{"compound": "TiTe3O8", "space_group": "Ia-3", "method": "ML-HSE06, on the structure from r2SCAN+rVV10", "ε_∞ (HSE06)": 4.9}
{"compound": "Lu2SnSb2O7", "space_group": "Cc", "method": "ML-HSE06, on the structure from r2SCAN+U", "high-frequency dielectric constant ε_∞": 4.6}
{"compound": "ZnAl3Sb3Se", "space_group": "Pmn21", "method": "ML-HSEsol", "high-frequency dielectric constant ε_∞": 9}
{"compound": "Mg4ZnSe5", "space_group": "I-4m2", "method": "ML-r²SCAN", "electronic dielectric permittivity ε_el (r2SCAN meta-GGA)": 4.6}